Estimated by a model fitted to DFT

β-gallium oxide in C2/m, monoclinic, interstitial C diffusion, q = +2
functional: estimated r²SCAN
migration barrier: 1.33 eV

zinc-blende Si$_{0.5}$Ge$_{0.5}$, defect pair of a vanadium dopant on a Si site and a Zn dopant on a Si site, ordered alloy
functional: ML-predicted HSE06
E$_{b}$ for (vanadium$_{Si}$-Zn$_{Si}$)′′ formed from vanadium$_{Si}^{×}$ + Zn$_{Si}$′′ (isolated defects minus complex): 0.16 eV